Surrogate-model predictions

crystal; functional; remark; result
tetragonal Cu2CdSnS4(103) with a tetragonal CuInSe2(103) overlayer; ML-predicted r²SCAN+rVV10; -; work of interfacial separation 1.3 J/m²
P63/mmc PtSb(10-10) on Im-3m Na(110); ML-predicted r²SCAN+rVV10; -; work of interfacial separation 1.4 J/m²
P4/nmm SnO(001) on R-3 SbI3(10-11); ML-predicted r²SCAN+rVV10; -; work of interfacial separation 0.3 J/m²
I4/mmm ZrH2(112) on Fm-3m TbTe(100); ML-predicted r²SCAN+rVV10; -; work of interfacial separation 1.3 J/m²
tetragonal ZrO2(100) with a tetragonal MnPt(001) overlayer; ML-predicted r²SCAN+rVV10; this method failed a lab check: work of separation; work of interfacial separation 1.6 J/m²
orthorhombic YCuS2(100) with a tetragonal CuMnAs(001) overlayer; ML-predicted r²SCAN+rVV10; this method failed a lab check: work of separation; work of interfacial separation 1.2 J/m²
Pm-3m FeCo(110) on P63mc CdSe(10-10); ML-predicted r²SCAN+rVV10; this method failed a lab check: work of separation; work of interfacial separation 1.4 J/m²
Cu(111) in contact with Sr-terminated SrZrO3(010) (orthorhombic perovskite structure); ML-predicted r²SCAN+rVV10; this method failed a lab check: a work of adhesion's change between two substrates; work of separation (WoS) 1.2 J/m²